{"formula": "BaAgF5", "sg": "C2/c, monoclinic", "xc": "ML-r2SCAN meta-GGA", "formation energy from the elements [eV per atom]": -2.49}
{"formula": "Sr3Ca2Pt4Ag2P6", "sg": "P-3m1, trigonal", "xc": "ML-r2SCAN meta-GGA", "bulk modulus B_0 [GPa]": 90}